# Neural-network predictions for known or invented materials

ZrMg2Pd2 (P4/mbm) / ML-DFT-r2SCAN / average interband ε₂ between 800 and 2500 nm: 39.3
Sr$_{2}$TaZn$_{3}$Sn$_{4}$ (P-4m2) / ML-DFT-r2SCAN / average interband ε₂ between 800 and 2500 nm: 22.6
Mg$_{5}$In$_{10}$Pd$_{2}$Pt$_{3}$ (Immm) / ML-DFT-r2SCAN / average interband ε₂ between 800 and 2500 nm: 49.5
SrPt2Ge2 (I4/mmm) / ML-DFT-r2SCAN / average interband ε₂ between 800 and 2500 nm: 25.5
Ni$_{8}$Zn$_{2}$P (P-1) / ML-DFT-r2SCAN / average interband ε₂ between 800 and 2500 nm: 48.2
Zn5AgSn4 (P4/mmm) / ML-DFT-r2SCAN / average interband ε₂ between 800 and 2500 nm: 63.9
Hf$_{8}$Ru$_{2}$Ti (Imm2) / ML-DFT-r2SCAN / average interband ε₂ between 800 and 2500 nm: 42.1
Na$_{4}$Eu$_{4}$TiSiIr$_{4}$ (C2/m) / ML-DFT-r2SCAN / average interband ε₂ between 800 and 2500 nm: 25.8